formula & functional & remark & work of separation W$_{sep}$ [J m-2] \\
\hline
double-layer TaOsTe$_{4}$ & ML-r²SCAN+rVV10 & this method failed a lab check & 0.364 \\
double-layer ZrSiTe$_{4}$ & ML-r²SCAN+rVV10 & this method failed a lab check & 0.338 \\
double-layer AuBr & ML-r²SCAN+rVV10 & this method failed a lab check & 0.255 \\
double-layer CoOBr & ML-r²SCAN+rVV10 & this method failed a lab check & 0.256 \\
double-layer TaRhSe$_{4}$ & ML-r²SCAN+rVV10 & this method failed a lab check & 0.341 \\
double-layer SnTe$_{2}$ & ML-r²SCAN+rVV10 & this method failed a lab check & 0.323 \\
double-layer MoAgTi2Se6 & ML-r²SCAN+rVV10 & this method failed a lab check & 0.350 \\
double-layer AlBr$_{3}$ & ML-r²SCAN+rVV10 & this method failed a lab check & 0.166 \\
double-layer TiGeTe & ML-r²SCAN+rVV10 & this method failed a lab check & 0.462 \\
double-layer As$_{4}$Te$_{3}$Se$_{3}$ & ML-r²SCAN+rVV10 & this method failed a lab check & 0.332 \\
double-layer LiAuI$_{4}$ & ML-r²SCAN+rVV10 & this method failed a lab check & 0.247 \\
bilayer VNi2Te2 & ML-r²SCAN+rVV10 & this method failed a lab check & 0.381 \\
double-layer TiAgP$_{2}$Se$_{6}$ & ML-r²SCAN+rVV10 & this method failed a lab check & 0.265 \\
bilayer Sb2Se2S & ML-r²SCAN+rVV10 & this method failed a lab check & 0.297 \\
double-layer RhBr$_{3}$ & ML-r²SCAN+rVV10 & this method failed a lab check & 0.227 \\
double-layer ReO$_{3}$F & ML-r²SCAN+rVV10 & this method failed a lab check & 0.289 \\